Estimates from a network trained on simulations for materials that may not exist (not calculations).

Formula, Symmetry, Case, Method, Remark, Result
P-31c Ti6O(10-10) on R-3m Ba3Nb2O8(0001), -, -, ML-r²SCAN+rVV10 with HSE06 band edges, this method failed a lab check, n-type SBH 0.64 eV
fcc gold, -, dilute Ru impurity, ML-DFT-r2SCAN, -, heat of solution with respect to the pure elemental solute 1.41 eV
ZnInSe2, P3m1, -, ML-DFT-r2SCAN, -, formation energy per atom -0.67 eV atom⁻¹
NaAsSe2, Cc, "F on Se's site, in the growth that favours it most", ML-r²SCAN with HSE06 band edges, further charges may be stable, defect formation energy at mid-gap 1.20 eV